Machine-learning estimates, not calculations

With surrogate r²SCAN+rVV10, we obtain for orthorhombic CsCuO (110) with an α-Al (100) overlayer (remark: this method failed a lab check: work of separation) a work of separation of 0.41 J/m². With surrogate r²SCAN+rVV10, we obtain for tetragonal SrWO4 (112) with a monoclinic LuTaO4 (010) overlayer a work of separation of 1.08 J/m².